crystal, symmetry, method, predicted E_gap [eV]
BaCaO2, Cmcm, ML-HSE, 4.07
chromium iodide (CrI2), "Cmc2_1, #36", ML-HSE, 2.49
AsO11PPa2Se, "P-1, #2", ML-HSE, 4.32
Sc3IrSi2, Pnma, ML-HSE, 0.00
CsGeInMn8Se4, "P4/mmm, #123", ML-HSE, 1.09
LaRbS12TeTi4, "P2_1/m, #11", ML-HSE, 1.58
calcium niobium nitride (Ca3NbN3), "Cmcm, #63", ML-HSE, 1.17
bismuth magnesium sulfide (Bi4MgS7), "C2/m, #12", ML-HSE, 1.64
Ge2InSbTe6, "P1, #1", ML-HSE, 0.86
HgIn2SnP4, I-42m, ML-HSE, 0.91
hafnium zirconium carbide (Hf3Zr4C8), "Pm, #6", ML-HSE, 0.00
Br12Fe2Li2MnTl2, "I4_1/a, #88", ML-HSE, 2.32